Machine-learning estimates, not calculations

With estimated HSE06, we obtain for the Ga–Sr complex (Ga_N–Sr_Al) in wurtzite aluminium nitride (P63mc) a binding energy of the complex for Ga_N⁴⁺ + Sr_Al⁰ → (Ga_N-Sr_Al)⁴⁺ (positive means attraction) of 3.21 eV.
Calculations on C on Si's site next to interstitial Co in diamond cubic Si (Fd-3m) with ML-estimated HSE06 yield a binding energy of the complex for neutral pair from neutral constituents (positive means attraction) of 0.08 eV.
With estimated HSE06, we obtain for the S–vacancy complex (S_N–V_Ga) in wurtzite gallium mononitride a binding energy of the complex for S_N⁺ + V_Ga⁻ → (S_N-V_Ga)⁰ (positive means attraction) of 2.24 eV.
With ML-estimated HSE06, we obtain for the F–Li complex (F_O–Li_i) in monoclinic hafnium dioxide (P21/c) a binding energy of the complex for neutral pair from neutral constituents (positive means attraction) of 0.73 eV.
Calculations on the Ag–P complex (Ag_C–P_Si) in 4H-carborundum (P63mc) with surrogate HSE06 yield a binding energy of the complex for Ag_C⁰ + P_Si⁺ → (Ag_C-P_Si)⁺ (positive means attraction) of 1.13 eV.
With estimated HSE06, we obtain for the vacancy–Li complex (V_Zr–Li_i) in monoclinic zirconium oxide a binding energy of the complex for Fermi level at the host's own trapped hole's level (positive means attraction) of 1.72 eV.
With surrogate HSE06, we obtain for the Cu–K complex (Cu_Al–K_Al) in sapphire (aluminium oxide) a binding energy of the complex for Cu_Al²⁻ + K_Al²⁻ → (Cu_Al-K_Al)⁴⁻ (positive means attraction) of -1.18 eV.